Approximate values from a learned model for possibly hypothetical materials (not simulated directly).

Q: What does ML-r2SCAN+rVV10 give for F-43m BeS(110) on Pnma BaH2(011) (remark: this method failed a lab check)?
A: The W_sep is 1.08 J m⁻².

Q: What does ML-r2SCAN+rVV10 give for LiF(100) deposited on CoGe(100) (remark: this method failed a lab check)?
A: The W_sep is 0.48 J m⁻².

Task: estimate the ML-r2SCAN+rVV10 result for CaBr2(010) deposited on ZnSnF6(01-12) (remark: this method failed a lab check).
Answer: W_sep 0.70 J m⁻²

Task: estimate the ML-r2SCAN+rVV10 result for VN(100) deposited on Cu2CdSiTe4(001) (remark: this method failed a lab check).
Answer: W_sep 0.74 J m⁻²

Q: What does ML-r2SCAN+rVV10 give for δ-NbN(100) deposited on Ba3P4(110) (remark: this method failed a lab check)?
A: The W_sep is 0.90 J m⁻².

Q: What does ML-r2SCAN+rVV10 give for GaP(110) deposited on RbO(011) (remark: this method failed a lab check)?
A: The W_sep is 0.31 J m⁻².

Task: estimate the ML-r2SCAN+rVV10 result for Ca3SnO(110) deposited on cubic TaN(100), fit 2 (remark: this method failed a lab check).
Answer: W_sep 0.94 J m⁻²

Task: estimate the ML-r2SCAN+rVV10 result for PbBrF(001) deposited on CsS(101) (remark: this method failed a lab check).
Answer: W_sep 0.19 J m⁻²

Task: estimate the ML-r2SCAN+rVV10 result for NbAs2(20-1) deposited on MoGe2(001) (remark: this method failed a lab check).
Answer: W_sep 2.57 J m⁻²

Task: estimate the ML-r2SCAN+rVV10 result for HfSiS(001) deposited on Na3As(10-10), fit 2 (remark: this method failed a lab check).
Answer: W_sep 0.40 J m⁻²

Task: estimate the ML-r2SCAN+rVV10 result for TiSi2(001) [Fddd] deposited on YNiBi(110) (remark: this method failed a lab check).
Answer: W_sep 2.34 J m⁻²

Q: What does ML-r2SCAN+rVV10 give for PtF4(010) deposited on ε-GaSe(0001) (remark: this method failed a lab check)?
A: The W_sep is 0.43 J m⁻².

Task: estimate the ML-r2SCAN+rVV10 result for TiSi(110) deposited on ferroelectric orthorhombic HfO2(100) (remark: this method failed a lab check).
Answer: W_sep 1.70 J m⁻²

Q: What does ML-r2SCAN+rVV10 give for triclinic HfZrO4(001) [baddeleyite (001)] deposited on CuAu3(110), fit 3 (remark: this method failed a lab check)?
A: The W_sep is 1.33 J m⁻².

Task: estimate the ML-r2SCAN+rVV10 result for PrCuS2(001) deposited on SrGeO3(10-1), fit 2 (remark: this method failed a lab check).
Answer: W_sep 0.87 J m⁻²

Q: What does ML-r2SCAN+rVV10 give for Na2Te(111) deposited on CdCl2(0001) (remark: this method failed a lab check)?
A: The W_sep is 0.16 J m⁻².

Q: What does ML-r2SCAN+rVV10 give for Nb2O5(100) deposited on TiO2(100) [P4_2/mnm] (remark: this method failed a lab check)?
A: The W_sep is 1.58 J m⁻².

Q: What does ML-r2SCAN+rVV10 give for AgI(100) deposited on CsO(013), fit 2 (remark: this method failed a lab check)?
A: The W_sep is 0.27 J m⁻².

Q: What does ML-r2SCAN+rVV10 give for hexagonal C(0001) deposited on BAs(110) (remark: this method failed a lab check)?
A: The W_sep is 0.27 J m⁻².

Q: What does ML-r2SCAN+rVV10 give for Fm-3m BaO(100) on Fm-3m BaSe(100) (remark: this method failed a lab check)?
A: The W_sep is 0.47 J m⁻².

Task: estimate the ML-r2SCAN+rVV10 result for Fm-3m Co2FeGa(100) on I4/mmm NbGa3(112) (remark: this method failed a lab check).
Answer: W_sep 4.48 J m⁻²

Q: What does ML-r2SCAN+rVV10 give for CdZnTe2(100) [zincblende (110)] deposited on Rb2PtCl6(111), fit 3 (remark: this method failed a lab check)?
A: The W_sep is 0.17 J m⁻².

Task: estimate the ML-r2SCAN+rVV10 result for TaRu(101) deposited on MgTiO3(0001), fit 2 (remark: this method failed a lab check).
Answer: W_sep 1.80 J m⁻²

Task: estimate the ML-r2SCAN+rVV10 result for Pnnm RuP2(010) on R-3m BaGeF6(01-12) (remark: this method failed a lab check).
Answer: W_sep 0.31 J m⁻²